Calculated results with some random noise added

Compound; Symmetry; System; Method; Remark; Result
zinc-blende GaAs; -; Cu occupying one Ga site as a nearest neighbour of B on the Ga sublattice; approximate HSE06; -; binding energy (positive if they attract) (Fermi level at mid-gap) 0.08 eV
C-type Sc2O3; -; Zr substituting for Sc next to a vacant O site; approximate HSE06; -; association energy for Zr_Sc(+1) + v_O(+1) → Zr_Sc–v_O(+2) -0.69 eV
diamond cubic Si; -; Pt on Si's site next to interstitial F; approximate HSE06; -; binding energy (positive if they attract) (Pt_Si(0) + F_i(-1) → Pt_Si–F_i(-1)) 0.95 eV
4H-SiC; -; Si_C-O_i complex; approximate HSE06; -; binding energy (positive if they attract) (Fermi level at mid-gap) 1.08 eV
zinc-blende GaSb; -; complex of beryllium substituting for gallium and a missing gallium atom; approximate HSE06; Be_Ga–v_Ga(-1) may not be converged; Fermi-level-dependent binding energy at the valence band's top -0.06 eV
InGaZnO4; P2/m; complex of hafnium substituting for indium and lithium replacing a zinc atom, an ordered alloy; approximate HSE06; -; energy released by the reaction Hf_In(+1) + Li_Zn(-1) → Hf_In–Li_Zn(0) -0.02 eV
m-ZrO2; -; O interstitial beside Nb in place of one Zr atom; approximate HSE06; "Nb_Zr–O_i(-3) is lower with its parts further apart; the host may rearrange around Nb_Zr–O_i(-3)"; reaction energy gain for Nb_Zr(-1) + O_i(-2) → Nb_Zr–O_i(-3) -0.61 eV
hexagonal La2O3; -; zirconium in place of one lanthanum atom next to a missing oxygen atom; approximate HSE06; a level of Zr_La(0) may be missing; binding energy with pair and constituents neutral -0.18 eV
Hf0.5Zr0.5O2 in hafnia's polar orthorhombic form, with Hf and Zr in alternate (001) planes; -; complex of a Ta atom occupying a Hf site and Y at a Hf site; approximate HSE06; the host may rearrange around Y_Hf(+1); binding energy for E_F pinned at the host's own trapped hole's level 0.37 eV
alpha-Al2O3; R-3c; fluorine at an oxygen site beside a carbon atom occupying an aluminum site; approximate HSE06; C_Al–F_O can rearrange into a lower defect; complex binding energy for total charge +3 0.5 eV
c-In2O3; -; fluorine in place of one oxygen atom paired with substitutional nitrogen on the oxygen sublattice; approximate HSE06; -; reaction energy gain for F_O(+1) + N_O(0) → F_O–N_O(+1) -0.06 eV
β-Si3N4; -; C-on-N substitution next to a single Al atom replacing Si; approximate HSE06; -; binding energy (attraction positive) for Al_Si(0) + C_N(+1) → Al_Si–C_N(+1) -0.19 eV
polar orthorhombic HfO2; -; N on O's site next to interstitial H; approximate HSE06; -; binding energy for N_O(+3) + H_i(+1) → N_O–H_i(+4) -0.06 eV
ZB InP; -; Cd atom occupying an In site next to Se substituting for P; approximate HSE06; -; binding energy at E_F = the valence band's top -0.03 eV
β-Ga2O3; -; Be_Ga-Ca_Ga pair; approximate HSE06; -; equilibrium binding energy at mid-gap -0.4 eV
wurtzite GaN; -; Li_Ga-Mn_Ga complex; approximate HSE06; -; pair binding energy at total charge 0 1.3 eV
B4 ZnO; -; Mg at a site normally held by Zn immediately neighbouring a single H interstitial; approximate HSE06; -; neutral-state association energy 0.24 eV
α-SnO; -; nearest-neighbor pair of K replacing a Sn atom and Ga substituting for Sn; approximate HSE06; -; binding energy for all-neutral constituents 0.5 eV
wurtzite AlN; P63mc; Y_Al substitution paired with an Y_Al substitution; approximate HSE06; -; charge-neutral pair binding energy -0.11 eV
orthorhombic Si2N2O; -; Al_Si-O_N pair; approximate HSE06; -; pair binding energy (Al_Si(-1) + O_N(+1) → Al_Si–O_N(0)) 1.65 eV
cubic Y2O3; Ia-3; N at a site normally held by O directly beside Ca occupying one Y site; approximate HSE06; "the host may rearrange around Ca_Y–N_O(+5); Ca_Y–N_O(+5) may not be converged; the host may rearrange around Ca_Y(+1)"; stabilization energy of the pair in Ca_Y(+1) + N_O(+4) → Ca_Y–N_O(+5) 1.05 eV
tetragonal SrTiO3; I4/mcm; V_O-H_i complex; approximate HSE06; "sensitive to the host's soft mode; the perfect host can distort, which the reference lacks; the atom fills the vacancy"; binding energy at E_F = the conduction band's bottom 1.95 eV
cubic diamond (C); -; B at a site normally held by C adjacent to Mg occupying one C site; approximate HSE06; -; fixed-charge binding energy (q = +1) 3.22 eV
hafnon, HfSiO4; -; Al at a site normally held by Si and one La atom in place of a host Hf atom side by side; approximate HSE06; Al_Si–La_Hf can rearrange into a lower defect; energy gain upon Al_Si(0) + La_Hf(+1) → Al_Si–La_Hf(+1) -0.61 eV